Estimated by a model fitted to DFT

Q: What does ML-predicted HSE06 give for a complex of Mn substituting for Hf and a vacancy on the Zr site in HfZrO4 [Pc] (an ordered alloy) (remark: shallow levels aren't counted)?
A: The -5/-6 thermodynamic level (from VBM) is 3.55 eV.

Q: What does ML-predicted HSE06 give for substitutional W on the Ga site as a nearest neighbour of a vacant N site in wurtzite GaN [P63mc]?
A: The stabilization energy of the pair in W_Ga(+2) + v_N(+1) → W_Ga–v_N(+3) is -0.38 eV.

Q: What does surrogate HSE06 give for Sc replacing a B atom paired with Ti replacing a B atom in BN [F-43m]?
A: The binding energy (positive if they attract) (Sc_B(0) + Ti_B(-1) → Sc_B–Ti_B(-1)) is 0.66 eV.

Q: What does surrogate HSE06 give for Ga on La's site next to interstitial Cu in hexagonal La2O3?
A: The neutral binding energy is 0.95 eV.